{"formula": "Cs₄CuGaTe₄", "sg": "I4̄", "xc": "ML-DD-RSH-CAM with spin-orbit coupling", "estimated energy gap [eV]": 2.83}
{"formula": "Li₂CeCl₆", "sg": "P4₂/mnm", "xc": "ML-GW (G0W0@r²SCAN)", "estimated energy gap [eV]": 4.16}
{"formula": "Mn2Nb3Ni3Sb", "sg": "P-1", "xc": "ML-HSE06", "estimated energy gap [eV]": 0.00}
{"formula": "C₈H₉F₈N₄NiSb", "sg": "P4/nmm", "xc": "ML-HSE06", "estimated energy gap [eV]": 3.56}
{"formula": "Rb₃AlP₂O₆", "sg": "P2₁", "xc": "ML-HSE06", "estimated energy gap [eV]": 4.59}
{"formula": "Na5La4Si4O16F", "sg": "Pc", "xc": "ML-HSE06", "estimated energy gap [eV]": 6.26}
{"formula": "SrFe₉TeS₅", "sg": "Pmm2", "xc": "ML-HSE06", "estimated energy gap [eV]": 0.05}
{"formula": "GaNb2F11", "sg": "Ibam", "xc": "ML-HSE06", "estimated energy gap [eV]": 3.65}
{"formula": "Cs₃Ce₂US₆", "sg": "C2/m", "xc": "ML-DD-r²SCANH with spin-orbit coupling", "estimated energy gap [eV]": 1.24}
{"formula": "La₄Ir₂Br", "sg": "R3̄m", "xc": "ML-HSE06", "estimated energy gap [eV]": 0.00}
{"formula": "RbTlSc2Se4", "sg": "P-6m2", "xc": "ML-HSE06", "estimated energy gap [eV]": 1.84}
{"formula": "CdMg₂BeS₄", "sg": "P1̄", "xc": "ML-HSE06", "estimated energy gap [eV]": 3.95}